compound & theory & remark & unrelaxed interfacial separation energy per unit area [J m-2] \\
\hline
largely disordered AlCa on amorphous HfSiO4 & ML-r2SCAN & a learned potential made the glass & 2.51 \\